Surrogate-model predictions

We ran ML-estimated r2SCAN on O_Au–V_Au pair in fcc Au and found that its migration barrier is 0.54 eV. When interstitial C in charge state +2 in YOF (rhombohedral) is calculated with ML-predicted HSE06, the migration barrier is 1.35 eV. We ran ML-predicted r2SCAN on W(i) [0] in GeO2 [P3121] (α-quartz) and found that its activation energy for migration is 1.8 eV. We ran surrogate r2SCAN on Ti migration by the interstitial mechanism in Cu2O [Pn-3m] (cuprite, charge 0) and found that its migration enthalpy is 0.68 eV. We ran ML-HSE06 on the N_O-V_O pair carrying total charge +1 in ZrO2 (tetragonal) and found that its diffusion barrier is 1.15 eV. We ran ML-predicted r2SCAN on interstitial As diffusion in ZnTe [F-43m] (zinc-blende, charge +1) and found that its migration barrier is 0.49 eV. We ran surrogate HSE06 on W in interstitial configuration in charge state 0 in zinc-blende ZnSe and found that its migration energy is 1.23 eV. We ran ML-predicted r2SCAN on rhenium migration by the vacancy mechanism in AlAs [F-43m] (zinc-blende, on Al's site, paired with a vacancy of Al, charge +1) and found that its migration energy is 2.3 eV. When Te on interstitial sites in charge state 0 in wurtzite AlN is calculated with ML-predicted r2SCAN, the migration barrier is 1.43 eV. When H(C) diffusing via V(C) [-1] in diamond is calculated with surrogate r2SCAN, the hopping barrier for long-range diffusion is 4.04 eV. When Mo atom at an interstitial site [0] in zinc-blende GaSb is calculated with ML-estimated r2SCAN, the migration barrier is 0.97 eV. When diffusing Cl interstitials, q = -1 in Si (diamond-cubic) is calculated with ML-estimated r2SCAN, the migration barrier is 1.1 eV. When Nb_Y + V_Y complex [-1] in Y2O3 [Ia-3] (bixbyite) is calculated with estimated r2SCAN, the migration barrier is 3.34 eV. When N substituting P and migrating via a P vacancy in charge state -1 in GaP (zinc-blende) is calculated with ML-r2SCAN, the activation energy for migration is 2.83 eV. We ran ML-HSE06 on the +3 state of mobile interstitial P in 3C-SiC and found that its diffusion barrier is 2.56 eV. We ran ML-estimated r2SCAN on the +5 state of diffusing Ta interstitials in TiO2 [I41/amd] (anatase) and found that its migration energy is 2.36 eV. We ran ML-r2SCAN on Te(O) diffusing via V(O), q = 0 in BeO [P63mc] (wurtzite) and found that its activation energy for migration is 5.33 eV. We ran ML-estimated r2SCAN on vacancy-mediated Nb diffusion in GaN [P63mc] (wurtzite, on Ga's site, paired with a vacancy of Ga, charge -1) and found that its migration barrier is 2.7 eV. When interstitial Bi atoms in charge state +3 in InGaAs2 [P-4m2] (ordered zinc-blende) is calculated with ML-estimated r2SCAN, the migration barrier is 1.25 eV. When N_int(-3) in HfO2 (monoclinic) is calculated with ML-predicted r2SCAN, the kinetic barrier to long-range diffusion is 2.32 eV. When Ru migration by the interstitial mechanism in InP [F-43m] (zinc-blende, charge +3) is calculated with estimated HSE06, the hopping barrier for long-range diffusion is 1.53 eV. We ran ML-estimated r2SCAN on C_O bound to a nearest-neighbour O vacancy carrying total charge +2 in Al2O3 [C2/m] (θ-phase) and found that its rate-limiting migration barrier is 2.53 eV. When vacancy-mediated Al_C (V_C partner) in TaC [Fm-3m] (rock-salt) is calculated with estimated r2SCAN, the activation energy for migration is 4.19 eV. We ran ML-predicted r2SCAN on W(N) diffusing via V(N) in TaN (WC-type) and found that its migration enthalpy is 4.78 eV.